Predictions of a model fitted to DFT

We ran ML-HSE06+SOC on the interface of Al0.3125In0.6875As with In0.75Ga0.25As0.8125Sb0.1875 grown on GaSb(001) (remark: this method failed a lab check) and found that its electron barrier from the first layer into the second is -0.33 eV.
When PaScTe4 in C2/m is calculated with ML-DFT-HSE06, the predicted band gap is 1.17 eV.
When Cs2EuI4 in I4/mmm is calculated with ML-r2SCAN+rVV10, the hole mass is 25.1 m_e.
We ran an ML model of a dielectric-dependent hybrid+SOC on the interface of β-AlGa0.75In0.25O3 with β-Ga0.5Al1.5O3 grown on β-Al0.5Ga1.5O3(−201) (remark: this method failed a lab check) and found that its hole barrier from the first layer into the second is 0.39 eV.
When Ga4NaS9SiSr3 in P3m1 is calculated with ML-DFT-r2SCAN, the electronic permittivity by r2SCAN is 5.28.
When Zr16Zn9In3Mo4 in Imm2 is calculated with ML-DFT-r2SCAN, the plasma frequency is 1.84 eV.
When the (111) surface of GdZn4Hg in F-43m is calculated with ML-DFT-r2SCAN, the surface energy is 0.95 J/m2.
When Sn(101)/ML BiOI is calculated with ML-r2SCAN+rVV10 with HSE06 band edges (remark: this method failed a lab check), the electron barrier is -0.37 eV.
When a vacant O site (VO) in BiLiO6Si2 in C2/c is calculated with ML-r2SCAN with HSE06 band edges (remark: further charges may be stable), the transition level above valence band (0/-1) is 4.28 eV.
When Dy3K4NdTe8 in R-3m is calculated with ML-r2SCAN+rVV10 (remark: without LO-TO splitting), the top optical phonon is 161 cm-1.
When Ag3AlPd4Sr2 in P-4m2 is calculated with ML-DFT-r2SCAN, the energy of formation is -0.45 eV/atom.
When TbMn6Ge6 in P6/mmm is calculated with ML-DFT-PBEsol, the phonon-limited resistivity at 300 K is 77 μΩ cm.